crystal; space group; functional; long-wavelength refractive index
monoclinic Rb2BaCaCl6; No. 14; ML-r2SCAN+rVV10 shifted to the HSE06 gap; 1.61
triclinic CH6HgN2O10Re2; No. 2; ML-r2SCAN+rVV10 shifted to the HSE06 gap; 1.84
Nb2VZnGa3O12; Cmcm; ML-r2SCAN+U shifted to the HSE06 gap; 2.12
triclinic YIrW2O8; No. 2; ML-r2SCAN+U shifted to the HSE06 gap; 2.45
triclinic Sr8H8SeS3O24; No. 2; ML-r2SCAN shifted to the HSE06 gap; 1.63
triclinic ZnTaO4; No. 2; ML-r2SCAN+rVV10 shifted to the HSE06 gap; 1.99
orthorhombic K9Y4Pd2F29; No. 60; ML-r2SCAN+rVV10 shifted to the HSE06 gap; 1.512
hexagonal RbEuO2; No. 194; ML-r2SCAN shifted to the HSE06 gap; 1.84
C3H11VNO8P2; P-1; ML-r2SCAN+U+rVV10 shifted to the HSE06 gap; 1.63
tetragonal NaYW2O8; No. 82; ML-r2SCAN shifted to the HSE06 gap + SOC; 2.02
orthorhombic MgRhIrS4; No. 74; ML-r2SCAN shifted to the HSE06 gap; 2.98
orthorhombic Cs2Li3FeO4; No. 58; ML-r2SCAN+U shifted to the HSE06 gap; 1.80
triclinic Cs6Ba2Sb3HF22; No. 1; ML-r2SCAN+rVV10 shifted to the HSE06 gap; 1.542
K9RbTaB7Se18; P21; ML-r2SCAN+rVV10 shifted to the HSE06 gap; 2.11
orthorhombic Sr3WN4; No. 31; ML-r2SCAN shifted to the HSE06 gap; 2.20
trigonal La4Si15MoH20O9; No. 150; ML-r2SCAN+rVV10 shifted to the HSE06 gap; 2.39
orthorhombic Sr5SnSb2; No. 62; ML-r2SCAN+rVV10 shifted to the HSE06 gap; 3.32
rhombohedral Sn5I2F8; No. 160; ML-r2SCAN+rVV10 shifted to the HSE06 gap; 2.11
triclinic CaPdO(AsO4); No. 2; ML-r2SCAN shifted to the HSE06 gap; 2.88
RhSi3As3; P1; ML-r2SCAN shifted to the HSE06 gap; 3.98
trigonal TlCrTiF6; No. 163; ML-r2SCAN+U+rVV10 shifted to the HSE06 gap; 1.586
orthorhombic Sr2LaNi2AlO7; No. 46; ML-r2SCAN+U shifted to the HSE06 gap; 1.95
BaB2O3(OH)2; P2/c; ML-r2SCAN shifted to the HSE06 gap; 1.65
cubic Na6NiH8; No. 225; ML-r2SCAN shifted to the HSE06 gap; 1.72
FrSc5S8; C2/m; ML-r2SCAN shifted to the HSE06 gap; 2.46
beta-Na2U2O7; -; ML-r2SCAN shifted to the HSE06 gap + SOC; 1.95
BaNd2MgO5; Aem2; ML-r2SCAN+U shifted to the HSE06 gap; 1.99
tetragonal Rb3RhH8; No. 121; ML-r2SCAN shifted to the HSE06 gap; 1.74
rhombohedral SrBa2(PO4)2; No. 166; ML-r2SCAN shifted to the HSE06 gap; 1.73
monoclinic Y2MgIrO6; No. 14; ML-r2SCAN shifted to the HSE06 gap; 2.39
Sc5Ta3Nb2O20; P1; ML-r2SCAN shifted to the HSE06 gap; 2.16
monoclinic AuAsSe; No. 7; ML-r2SCAN+rVV10 shifted to the HSE06 gap; 4.04